Values estimated by a neural network

Q: What does ML-r2SCAN give for a neutral Fe vacancy in BaFe2Ge2 (I4/mmm) (Fe-rich)?
A: The Δμ_tot is 2.93 μ_B.

Q: What does ML-r²SCAN+U give for RbNiZrF₇ (Cmcm, No. 63)?
A: The energy separation to the next conduction band of the same spin is 0.01 eV.